Within ML-r²SCAN, Pb3Ru/a-Al2O3 (remark: a learned potential made the glass) is found to have an unrelaxed interfacial separation energy per unit area of 0.22 J/m^2.

Ba2Cu3AgSb4 in P-4m2, No. 115 was studied in ML-r²SCAN, where its rigidity modulus equals 26.8 GPa.

Within ML-r²SCAN, Sr4PbO5 in I4, No. 79 is found to have a formation energy of -2.65 eV per atom.

P63/mmc Ru2B3(10-10) on Fm-3m Cs2TeCl6(100) was studied in ML-r2SCAN+rVV10 (remark: this method failed a lab check), where its work of separation (WoS) equals 0.32 J/m^2.